## AlSbSe (space group Cm)
ML-r²SCAN+rVV10 and r²SCAN results
electron-polaron binding energy E_b: 13 meV

## NaSc(GeO3)(OH)2 (space group Imma)
ML-r²SCAN results
electron-polaron binding energy E_b: 164 meV

## SrAg4As8 (space group P3121)
ML-r²SCAN results
electron-polaron binding energy E_b: 6 meV

## PdO2 (space group P41212)
ML-r²SCAN results
electron-polaron binding energy E_b: 17 meV

## LaCuSnS3 (space group P21)
ML-r²SCAN results
electron-polaron binding energy E_b: 47 meV

## Li2InAlS4 (space group I-42m)
ML-r²SCAN results
electron-polaron binding energy E_b: 48 meV

## Cu2Rh2SeS3 (space group R-3m)
ML-r²SCAN results
electron-polaron binding energy E_b: 0 meV

## SrO2 (space group P-3m1)
ML-r²SCAN+U+rVV10 and r²SCAN+U results
electron-polaron binding energy E_b: 181 meV

## Cs2S3 (space group Cmc21)
ML-r²SCAN+rVV10 and r²SCAN results
electron-polaron binding energy E_b: 51 meV

## PrAlO3 (space group Pnma)
ML-r²SCAN results
electron-polaron binding energy E_b: 170 meV

## Na7SbO6 (space group R3)
ML-r²SCAN results
electron-polaron binding energy E_b: 126 meV

## Ba2CuAs (space group Fm-3m)
ML-r²SCAN+rVV10 and r²SCAN results
electron-polaron binding energy E_b: 6 meV

## BeGa2GeN4 (space group P-42m)
ML-r²SCAN results
electron-polaron binding energy E_b: 50 meV

## MgInGaTe4 (space group I-4)
ML-r²SCAN+rVV10 and r²SCAN results
electron-polaron binding energy E_b: 14 meV

## Os2Si3 (space group P-4c2)
ML-r²SCAN results
electron-polaron binding energy E_b: 30 meV

## Mg3CdS3O (space group P63mc)
ML-r²SCAN results
electron-polaron binding energy E_b: 48 meV

## Ge2ON2 (space group Cmc21)
ML-r²SCAN results
electron-polaron binding energy E_b: 76 meV

## Sr4SbPO (space group I4mm)
ML-r²SCAN+rVV10 and r²SCAN results
electron-polaron binding energy E_b: 35 meV

## K2CuSb (space group Cmcm)
ML-r²SCAN results
electron-polaron binding energy E_b: 21 meV

## LaLiSnTe3 (space group P21/m)
ML-r²SCAN+rVV10 and r²SCAN results
electron-polaron binding energy E_b: 23 meV

## Li2SO3 (space group P-3)
ML-r²SCAN results
electron-polaron binding energy E_b: 316 meV

## Y4HfNb2O12 (space group C2/m)
ML-r²SCAN results
electron-polaron binding energy E_b: 253 meV

## CaGe(AsO4)2 (space group C2/m)
ML-r²SCAN results
electron-polaron binding energy E_b: 144 meV

## AgCuInGaSe4 (space group I-4)
ML-r²SCAN+rVV10 and r²SCAN results
electron-polaron binding energy E_b: 2 meV

## Rb2GeO3 (space group C2/m)
ML-r²SCAN+rVV10 and r²SCAN results
electron-polaron binding energy E_b: 122 meV

## Rb2Sn(IO3)6 (space group R-3)
ML-r²SCAN results
electron-polaron binding energy E_b: 151 meV

## Ag2SeTeS2 (space group Imm2)
ML-r²SCAN+rVV10 and r²SCAN results
electron-polaron binding energy E_b: 14 meV

## La2O3 (space group P-421c)
ML-r²SCAN results
electron-polaron binding energy E_b: 174 meV

## Cs3AsO3 (space group R-3c)
ML-r²SCAN results
electron-polaron binding energy E_b: 199 meV

## SrBTeF (space group Cmme)
ML-r²SCAN results
electron-polaron binding energy E_b: 40 meV

## Na2Mg3Au2O10 (space group P2/c)
ML-r²SCAN+U+rVV10 and r²SCAN+U results
electron-polaron binding energy E_b: 180 meV

## Li2SrH4 (space group I4/mmm)
ML-r²SCAN results
electron-polaron binding energy E_b: 195 meV